These calculated values have been blurred a little, so none is exact

Crystal	Space group	Case	Theory	Remark	Result
theta-aluminum(III) oxide	-	Si–Si complex (Si_Al–Si_Al)	approximate HSE06	-	binding energy (positive if they attract) (Fermi level at mid-gap) -0.35 eV
β-trisilicon tetranitride	-	Ge–Ti complex (Ge_Si–Ti_Si)	approximate HSE06	-	binding energy (positive if they attract) (Ge_Si(0) + Ti_Si(0) → Ge_Si–Ti_Si(0)) -0.09 eV
cubic gallium monoarsenide	-	As–Sn complex (As_Ga–Sn_Ga)	approximate HSE06	-	binding energy (positive if they attract) (As_Ga(0) + Sn_Ga(+1) → As_Ga–Sn_Ga(+1)) -0.45 eV
hafnium(IV) silicate (HfSiO4)	I4_1/amd, tetragonal	Ti–vacancy complex (Ti_Hf–Vac_Si)	approximate HSE06	Ti_Hf–v_Si(-4) may not be converged; the host may rearrange around Ti_Hf–v_Si(-5); Ti_Hf–v_Si(-5) may not be converged; Ti_Hf–v_Si can rearrange into a lower defect	transition level below conduction band (-4/-5) 1.33 eV
BN	F-43m	H migration by the interstitial mechanism, zinc-blende, charge +1	approximate r²SCAN	-	migration barrier (in all three dimensions) 0.76 eV
beta-Ga2O3	C2/m	Be on Ga's site next to Li on Ga's site	approximate HSE06	the host may rearrange around Be_Ga–Li_Ga(+2)	binding energy (positive if they attract) (Fermi level at the host's own trapped hole's level) 0.39 eV
hafnium zirconate (HfZrO4)	Pc, monoclinic	Si–W complex (Si_Hf–W_Hf), ordered alloy	approximate HSE06	-	binding energy (positive if they attract) (Si_Hf(0) + W_Hf(0) → Si_Hf–W_Hf(0)) 0 eV
wurtzite ZnO	P63mc	Li on Zn's site next to interstitial Li	approximate HSE06	a level of Li_Zn(0) may be missing; Li_Zn probably holds its hole too weakly here	binding energy (positive if they attract) (between neutral defects) 3.42 eV